compound  symmetry  method  long-wavelength refractive-index anisotropy
Ca3Si4Se6  P21/m, no. 11  ML-r2SCAN shifted to the HSE06 gap  0.268
Sr8Ag3Bi3P6O29  P-1, no. 2  ML-r2SCAN shifted to the HSE06 gap with spin–orbit coupling  0.033
Cs7Ca3Br13  I4/mcm  ML-r2SCAN+rVV10 shifted to the HSE06 gap  0.0042
Na4MnO3  Cc  ML-r2SCAN+U shifted to the HSE06 gap  0.029
Bi14SO24  I4/m, no. 87  ML-r2SCAN shifted to the HSE06 gap  0.0188
NaRbLiF6  P3m1  ML-r2SCAN shifted to the HSE06 gap  0.42
ordered ZnSe0.25S0.75  R3m, no. 160  ML-r2SCAN shifted to the HSE06 gap  0.0054
Sc2(B3O7)(OH)  Pnma, no. 62  ML-r2SCAN shifted to the HSE06 gap  0.047
Sr10(O2)(PO4)6  P-3, no. 147  ML-r2SCAN shifted to the HSE06 gap  0.0082
BaCrSn(PO4)3  R-3, no. 148  ML-r2SCAN+U shifted to the HSE06 gap  0.0181
Mn3AsRuS4Br3  P1, no. 1  ML-r2SCAN shifted to the HSE06 gap  0.32
SrCuSbS3  P21/m  ML-r2SCAN shifted to the HSE06 gap  0.179
CsRbHgCl4  P2221, no. 17  ML-r2SCAN+rVV10 shifted to the HSE06 gap  0.034
AuNpSbS4  Imma  ML-r2SCAN+rVV10 shifted to the HSE06 gap  0.152
ordered In0.5Al0.5Se  C2/m, no. 12  ML-r2SCAN+rVV10 shifted to the HSE06 gap  0.38
DyPSe2S2  P-1, no. 2  ML-r2SCAN+rVV10 shifted to the HSE06 gap  0.183